Rough figures, taken from calculations and perturbed at random

α-GaN, Al-for-Ga substitution next to a Ga vacancy (AlGa–VGa); approximate HSE06; E_bind (Al_Ga^{×} + V_Ga′′′ -> (Al_Ga-V_Ga)′′′, energy released on pairing) 0.33 eV